Estimates from a network trained on simulations (not first-principles results).

| formula | symmetry | case | theory | remark | ΔH$_f$ (E$_F$ = E$_{VBM}$ + E$_g$/2) [eV] |
|---|---|---|---|---|---|
| orthorhombic strontium calcium arsenide Sr$_2$CaAs$_2$ | Cmc2$_1$, orthorhombic | substitutional hafnium on the arsenic site ($\mathrm{Hf_{As}}$), Δμ at the growth limit of lowest defect ΔH$_f$ | ML-r2SCAN+rVV10 with HSE06 band edges | further charges may be stable | 2.48 |
| cubic yttria | Ia$\bar{3}$, cubic | substitutional sulfur on the oxygen site ($\mathrm{S_{O}}$), Δμ at the growth limit of lowest defect ΔH$_f$ | ML-r2SCAN with HSE06 band edges | further charges may be stable | 2.05 |